Values estimated by a neural network for real and hypothetical materials (not calculations):

ML-r2SCAN meta-GGA gives Ta2Te5 (space group C2/c) a second-order elastic constant C66 of 20.0 GPa.
ML-r²SCAN+U+rVV10 gives K3Mn3CdBr9Cl2 (space group P21/c) an energy offset of the next same-spin conduction band of 0.31 eV.
ML-r²SCAN+rVV10 gives Ag8Zn4Sn3ReSe12O4 (space group Cm) a D_calc of 6.23 g cm⁻³.
ML-r2SCAN meta-GGA gives Mg3Gd4O9 (space group R3) a T_ord (mean field) of 6.5 K.
ML-r²SCAN+rVV10 gives amorphous 85.7SiO2·9.9B2O3·4.4ZnO (remark: a learned potential made the glass) a mean cation coordination number of 3.78.
ML-r²SCAN+U gives Tl2Mn(NbO4)2 (space group P-3) a D_calc of 5.77 g cm⁻³.
ML-r²SCAN+rVV10 shifted to the HSE06 gap gives Cs3K2Cd3Br3Cl8 (space group P21) a Δn at 589 nm of 0.0198.
ML-r2SCAN meta-GGA gives Zn3Co9GeRu16C3 (space group I4/mmm) a ΘD of 474 K.
ML-r2SCAN meta-GGA predicts that Ce3Co5B2Si5 (space group Pmm2) has a magnetic energy difference ΔE = E_other − EFM (lowest-energy other order) of -1 meV per magnetic atom.
ML-r²SCAN+rVV10 gives NaAg2HgSeI3Cl2 (space group P4/mmm) a predicted band gap including spin-orbit coupling of 0.23 eV.
ML-r²SCAN+rVV10 gives Zr6Cr5Te4S20 (space group C2/m) a ΘD of 248 K.
ML-r2SCAN meta-GGA gives calcium ruthenium trioxide (CaRuO3) (space group I4/mcm) a bare conduction-electron plasma energy Ep of 2.86 eV.
ML-r2SCAN meta-GGA gives VIn5 (space group P6322) an rms band velocity at the Fermi level of 4.26 ×10⁵ m/s.
ML-r2SCAN meta-GGA predicts that LaFe2Sb2 (space group I4/mmm) has a magnitude of the spin polarisation of the Fermi-level density of states of 0.1 %.
ML-r2SCAN meta-GGA gives La2SiW (space group Fm-3m) an intensity reflection coefficient at 650 nm of 54.4 %.
ML-r²SCAN with HSE06 band edges predicts that the SiGe(110)/Sm interface (remark: this method failed a lab check; 4f levels left out) has a hole Schottky barrier of 0.43 eV.